Neural-network predictions for known or invented materials (not calculations):

Calculations on Cr5Si2B3Mo5 (Pnma, no. 62) with ML-r2SCAN yield an elastic constant (C44) of 169 GPa.

Calculations on Hf2WAl (P4/mmm, no. 123) with ML-r2SCAN yield an elastic constant (C44) of 85 GPa.

Calculations on Tl2S (C2/m) with ML-r2SCAN yield an elastic constant (C44) of 9 GPa.

With ML-r2SCAN, we obtain for MgTi2Al4Zn5Ge3 (Amm2, no. 38) an elastic constant (C44) of 51 GPa.